Na3Y(BO3)2 [Pnnm, orthorhombic]
functional: ML-DFT-r2SCAN
elastic modulus c66: 31.1 GPa